Estimates, from a fitted model

ML-estimated bandgap [eV]:
SrSi<sub>2</sub>O<sub>5</sub> is 6.92
R-3m NaYbS<sub>1.8</sub>Se<sub>0.2</sub> is 2.48
Ge<sub>0.35</sub>TePb<sub>0.65</sub> is 0.42
CeBe<sub>2</sub>H<sub>7</sub>Pd is 1.60
Al<sub>0.74</sub>Ga<sub>0.26</sub>N is 5.16
Sn0.2Te0.08Pb0.92Se0.8 is 0.23
K<sub>2</sub>Pd<sub>0.95</sub>Eu<sub>0.05</sub>Se<sub>10</sub> is 1.49
Mg<sub>2</sub>PbO<sub>4</sub> is 2.79
Sc2CdO4 is 4.60
KGaS<sub>6</sub> is 2.61
LaCd3MoAs5 is 0.32
Ba<sub>2</sub>Ta<sub>2</sub>TiAs<sub>2</sub>O<sub>14</sub> is 3.53
Pd(BrO3)2 is 1.83
Al<sub>0.85</sub>In<sub>0.15</sub>N is 4.56
Hg<sub>2</sub>ZnO<sub>3</sub> is 2.15
P63mc Al0.9Mn0.1N is 5.06
K<sub>0.6</sub>Cs<sub>3.4</sub>CuSb<sub>2</sub>Cl<sub>12</sub> is 1.27
Ba<sub>2</sub>ZnGe<sub>2</sub>Se<sub>7</sub> is 2.27
TaCu<sub>0.89</sub>Ag<sub>0.11</sub>S<sub>3</sub> is 1.02
BiI0.28Br0.72 is 0.19
Eu<sub>2</sub>PBiSe<sub>5</sub> is 1.28
P2<sub>1</sub>/c KBiSe<sub>1.2</sub>O<sub>0.8</sub> is 1.30
Ga<sub>1.58</sub>Cu<sub>0.42</sub>Se<sub>2.1</sub> is 1.70
KSrB<sub>5</sub>O<sub>8.73</sub>Se<sub>0.27</sub> is 4.22
Sn<sub>0.7</sub>Ba<sub>0.3</sub>Te is 0.69
KGd<sub>2</sub>Ag<sub>3</sub>Te<sub>5</sub> is 1.15
Al0.02Ga0.98P is 2.27
Bi3Sn2NdSe8 is 0.52
Mn<sub>2</sub>BeGe<sub>3</sub>P<sub>6</sub> is 1.18
Cs<sub>2</sub>Si(PSe<sub>3</sub>)<sub>2</sub> is 2.12
BaNi<sub>2</sub>Se<sub>3</sub> is 0.47
Cd0.09Zn0.91Se is 2.54